Estimates, from a fitted model

# ML-estimated band gap energy [eV]; ML-estimated volume per atom [Å³]; ML-estimated highest phonon frequency ω_max [cm⁻¹]; ML-estimated Debye temperature θ_D [K]
Be0.85Zn0.15O | 8.07 7.5 950 964
Cu0.59Ga0.575Pd0.3864Mn0.0336S2 | 1.26 19.6 408 278
K2Zn3Te4 | 2.52 31 204 169
Br5Cl8Rb3Sn3 | 3.13 34 307 128
YErS3 | 2.42 23 337 295
Al0.94Ga0.06N | 5.84 10.5 780 919
TeH6Ga2I2 | 3.64 22 2049 134
ZnC2N2O2 | 4.98 12.8 2095 328
Nd3Sm6Mo7Br3O27 | 1.39 14.5 799 371
KP2AsS6 | 2.82 24 585 207
TlScP2S6.97Se0.03 | 2.24 24 609 214
ScCuSnSe3 | 0.86 22 242 230
NdSe1.9S0.1 | 1.17 24 242 252
GaPTeO6 | 4.63 12.5 1109 380
Na0.95Cs0.05PrO2 | 4.56 15.6 472 375
KTiCuSe3 | 0.50 23 284 207
FeC2S0.5Se1.5N2 [C2/m] | 3.02 18.7 2131 220
Zr11I18 | 0.75 31 226 161
In1.01Cu0.17Se2.83 | 1.22 27 252 179
Rb4Zr3Fe7Se23 | 0.90 26 296 175
Y0.25In0.75RuO3 | 0.70 11.4 684 444
Ag2WSe4 | 1.64 26 301 136
KBeAs | 1.64 23 613 351
Na3Zn(TbO2)5 | 4.64 13.9 613 397